MnLi3Pt4 (P3m1) by ML-r²SCAN -> shear modulus 53 GPa